Wherever a method is named below, the value is a machine-learned estimate of what it would give, not a calculation or measurement. Some random noise has been added.

For the Cr interstitial where HfOs (relaxed from COD 1523505) meets Si(110) (remark: an idealized interface), the estimated r2SCAN dopant segregation energy (positive if the dopant prefers the semiconductor interior to every interface site) is -2.4 eV.
The estimated HSE06 prediction for the overall cluster binding energy (all species neutral, positive when more stable than the fully separated parts) of a monovacancy with one Zn and two Sn substituted in its first shell in Si is 3.80 eV.
Within estimated HSE06, the pair binding energy for an extra vanadium atom between lattice sites in the first coordination shell of Ta occupying one B site in cubic BN (remark: all defects neutral) comes to 1.6 eV.
Estimated r2SCAN | substitutional Zn at the boundary between Si(001) and a film of Mo (remark: an idealized interface) | best-site segregation energy | -1.9 eV
For the interface segregation energy (referenced to the dopant inside the semiconductor, negative if the best interface site attracts it) of one Cl atom in an interstitial position at an interface site in the Mg (hcp)/Si(110) stack (remark: an idealized interface), estimated r2SCAN yields -4.5 eV.
Going by estimated HSE06, the binding energy (drop in energy from two distant neutral defects to one neutral pair) for the 1NN complex of a single N interstitial with a single Ga atom replacing Si in SiGe, ordered as zinc blende (the real alloy is random) should be 1.0 eV.
Within the estimated r2SCAN approximation, the segregation energy per dopant atom for the Li/SiGe(001) heterointerface hosting Bi at a site normally held by Si (remark: an idealized interface) takes the value -1.6 eV.
The estimated r2SCAN+rVV10 prediction for the relaxed separation work of fluorite-type CaF2(111) coated with TiAl(101), with S at a coverage of 0.21 ML at the boundary (remark: this method failed a lab check: a work of adhesion's change between two substrates) is 0.3 J/m2.
Estimated r2SCAN+rVV10 puts the relaxed separation energy per unit area for Pt(111)/Pt-ended delafossite-type PtCoO2(0001) with 4.2 F atoms per square nanometre between film and substrate (remark: this method has passed no lab check, and failed one on pairs that react) at 2.6 J/m².
For the neutral complex binding energy for Cr at a site normally held by Si and Ni on the Ge sublattice side by side in SiGe, ordered as zinc blende (the real alloy is random), the estimated HSE06 value is about 0.85 eV.
Estimated r2SCAN+rVV10 relaxed separation work (lower of the values for leaving the impurity on the film or on the substrate) for Bi(0001) bonded to ZrO2(001) (baddeleyite structure) with 9.3e14 atoms/cm² of H in between (remark: this method failed a lab check: a work of adhesion's change between two substrates): 0.4 J/m2.
Checked the estimated HSE06 neutral-interstitial binding energy for the complex formed when Ta at an interstitial site joins a single Bi3V defect in Ge and got 1.4 eV.
The estimated HSE06 number for the pair binding energy (energy of the isolated neutral defects minus that of the neutral pair) of substitutional Re on the Ge site as a nearest neighbour of an interstitial Mo atom in Ge is 2.4 eV.
